Machine-learning estimates for materials that may not exist (not simulated directly)

Crystal	Method	Remark	Young's modulus of elasticity [GPa]
amorphous Zr50Hf30La20 oxynitride with 49% N	ML-r2SCAN+rVV10	a learned potential made the glass	129
amorphous Ti62Ta33Ba5 oxide	ML-r2SCAN+rVV10	a learned potential made the glass	103
a-Sb0.44Ge0.43S0.13	ML-r2SCAN+rVV10	a learned potential made the glass	43
a-Zr0.62W0.21Ta0.17O2.29	ML-r2SCAN+rVV10	a learned potential made the glass	98
a-Ta0.43Ti0.26Ge0.19La0.12O2.15	ML-r2SCAN+rVV10	a learned potential made the glass	88
Fe0.77Co0.09Nb0.08B0.06 amorphous alloy	ML-DFT (r2SCAN)	a learned potential made the glass; the modulus is about 15% above a fully relaxed glass's	148
a-Ta0.43La0.41Hf0.11Al0.05O1.98	ML-r2SCAN+rVV10	a learned potential made the glass	92
amorphous silicon-carbon-nitrogen-hydrogen (20 at.% Si, 58 at.% C, 8 at.% N and 14 at.% H, mass density 2.309 g cm⁻³)	ML-r2SCAN+rVV10	a learned potential made the glass	183
Fe0.68Si0.19Co0.13 amorphous alloy	ML-DFT (r2SCAN)	a learned potential made the glass; the modulus is about 15% above a fully relaxed glass's	160
amorphous Al77Fe23 oxynitride with 47% N	ML-r2SCAN+rVV10	a learned potential made the glass	177
a-Ta0.39Zr0.37Al0.24O2.08	ML-r2SCAN+rVV10	a learned potential made the glass	118
amorphous germanium oxynitride (GeO0.528N0.981)	ML-r2SCAN+rVV10	a learned potential made the glass	110
a-As0.49Se0.34Ge0.17	ML-r2SCAN+rVV10	a learned potential made the glass	23
a-Mg0.47W0.25B0.16Sr0.12O1.58	ML-r2SCAN+rVV10	a learned potential made the glass	70
a-Zn0.84Ga0.08W0.08O1.2	ML-r2SCAN+rVV10	a learned potential made the glass	86
amorphous W53Al25Cu22 oxynitride with 51% N	ML-r2SCAN+rVV10	a learned potential made the glass	112
amorphous silicon aluminum titanium oxynitride (Si0.54Al0.42Ti0.04O0.583N0.805)	ML-r2SCAN+rVV10	a learned potential made the glass	190
amorphous W73Al13Ge7Cu7 oxide	ML-r2SCAN+rVV10	a learned potential made the glass	40
amorphous silicon tungsten zirconium oxynitride (Si0.44W0.31Zr0.25O1.98N0.22)	ML-r2SCAN+rVV10	a learned potential made the glass	66
Fe0.66B0.22P0.12 amorphous alloy	ML-DFT (r2SCAN)	a learned potential made the glass; the modulus is about 15% above a fully relaxed glass's	180
amorphous Ti41Nb39Zr20 oxide	ML-r2SCAN+rVV10	a learned potential made the glass	103
amorphous Sn59In24Zr17 oxide	ML-r2SCAN+rVV10	a learned potential made the glass	125
amorphous Si70La23Fe7 oxynitride with 27% N	ML-r2SCAN+rVV10	a learned potential made the glass	99
amorphous Cr41Y31Hf14Ti14 oxide	ML-r2SCAN+rVV10	a learned potential made the glass	88
amorphous Co54Si26Fe13Cr7	ML-DFT (r2SCAN)	a learned potential made the glass; the modulus is about 15% above a fully relaxed glass's	177
a-Si0.42Ge0.33Hf0.25Ox	ML-r2SCAN+rVV10	a learned potential made the glass	67
amorphous titanium boron oxynitride (Ti0.72B0.28O1.447N0.276)	ML-r2SCAN+rVV10	a learned potential made the glass	120
Fe0.77P0.17Co0.06 amorphous alloy	ML-DFT (r2SCAN)	a learned potential made the glass; the modulus is about 15% above a fully relaxed glass's	149
Co0.75B0.11Fe0.07Nb0.07 amorphous alloy	ML-DFT (r2SCAN)	a learned potential made the glass; the modulus is about 15% above a fully relaxed glass's	165
a-Si0.74Al0.13Zr0.09Ti0.04O1.94	ML-r2SCAN+rVV10	a learned potential made the glass	69
a-Ga-Se (50 at.% Se, balance Ga)	ML-r2SCAN+rVV10	a learned potential made the glass	48
a-Ga0.73Sn0.27O1.64	ML-r2SCAN+rVV10	a learned potential made the glass	127